At the ML-r2SCAN level, amorphous SiO2/HfO2 with a mixed-oxide dipole layer (75% Ba, 25% Te) (remark: a learned potential made the glass; this method failed a lab check; the HfO2 is largely crystalline) shows a threshold shift of -1.19 V.
At the ML-r2SCAN+rVV10 level, Cs2TaI5Cl [I4mm] shows an electron effective mass of 1.6 electron masses.
At the ML-r2SCAN+rVV10 level, amorphous W59B30Nb11 oxide (remark: a learned potential made the glass) shows a formation energy of -2.3 eV/atom.
According to ML-r2SCAN+U, Fe8Ti3O18 [P3] has a bulk modulus of 192 GPa.
At the ML model of a dielectric-dependent hybrid+SOC level, the SrTi0.25Zr0.75O3/PbZrO3 heterojunction, (001) orientation, at the in-plane lattice constant of PrScO3 (remark: this method failed a lab check) shows a hole barrier from the first layer into the second of -1.1 eV.
According to ML-r2SCAN, Y3InO6 [Cmc21] has a static dielectric constant of 15.
According to ML-RPBE, a (10-10)-oriented NdPtSn surface [P-62m] has an adsorption energy of H by RPBE of -0.4 eV.
At the ML-r2SCAN level, Ge and La on each other's sites in LaGe2 [Cmcm] (charge: 0) shows an energy to exchange two nearby atoms of 3.3 eV.
At the ML-r2SCAN with HSE06 band edges level, a H interstitial defect (H_{i}) in layered perovskite BaLa2In2O7 (in the growth that favours it most) (remark: further charges may be stable) shows a formation energy with Fermi level in mid gap of 0.6 eV.
At the ML-r2SCAN+rVV10 with HSE06 band edges level, hexagonal Ti2AlC (0001)/tetragonal AgLaOS (001) (remark: this method failed a lab check) shows an electron barrier of 0.6 eV.
At the ML-revTPSS level, Cu3In [Pm-3m] shows an estimated band gap of 0.0 eV.
According to ML-r2SCAN+rVV10, the Hf (0001)/1L-α-In2Se3 (tetrahedral In down) contact has a unrelaxed work of separation of 5.6 J/m².
At the ML-r2SCAN level, Hf3ZrN2 [Amm2] shows an estimated band gap of 0.0 eV.
At the ML-r2SCAN level, a (10-1)-oriented SrZrO3 surface [P21/c] shows a surface energy of 1.2 J/m².
At the ML-HSE06 level, interstitial Ge in GeZrO4 [P-1] (remark: further charges may be stable) shows a transition level above valence band (+1/0) of 4.0 eV.
According to ML-r2SCAN, a-ZrO2 with a crystalline Ta3NbC4 overlayer (remark: a learned potential made the glass; this method failed a lab check) has an effective work function of 3.9 eV.